Predictions of a model fitted to DFT for materials that may not exist (not simulated directly).

CaTm2O4 in Cmcm; ML-r²SCAN+U (remark: without LO-TO splitting); highest optical phonon frequency at Γ 632 cm-1
HgMo2O3·2H2O in P21/c; ML-r²SCAN+D4 (remark: without LO-TO splitting); highest optical phonon frequency at Γ 3484 cm-1